Estimates, from a fitted model

Each compound, then its ML-estimated bulk modulus K [GPa]
P2Te3: 27.5
EuO6: 28.6
As3N5: 55
RbLi2SmCS5: 29.0
MgNiSe2: 62
Ba2Bi2Te5: 32.4
ZnC2Cl2: 16.5
Ge4Pd5: 144